Estimates, from a fitted model

For each compound: ML-estimated thermal conductivity [W m⁻¹ K⁻¹]; ML-estimated Debye temperature Θ_D [K]; ML-estimated rigidity modulus [GPa]
ErPSe4, 1.88, 193, 17
Te$_3$GeIr, 2.22, 189, 23
Bi3K2Mg2Pr2, 1.30, 175, 18
Al$_3$YbBa$_4$O$_{10}$, 1.98, 389, 50
C2/c W$_3$Mg$_2$O$_8$, 7.6, 468, 80
Cr$_{4.92}$Hf$_{0.08}$Ge$_3$, 2.58, 454, 73
Gd$_{2.96}$Pb$_{0.04}$Fe$_5$O$_{12}$, 4.38, 492, 70
Cd$_2$CuCl$_2$Te$_4$O$_{10}$, 1.44, 246, 21
Hg2WO3F4, 0.92, 192, 20
CsGdW$_2$O$_8$, 2.52, 282, 35
Cu$_2$RbO$_2$, 1.71, 243, 19
Mo$_2$LaLiO$_6$, 3.97, 473, 69
CeSrMoO6, 2.77, 359, 39
Pnma AlCa$_3$P$_3$, 2.56, 409, 35
Li$_{0.4}$W$_{0.4}$Mo$_{0.6}$O$_3$, 2.79, 370, 40
Co$_2$Tm$_2$Rb$_3$As$_5$, 1.48, 191, 19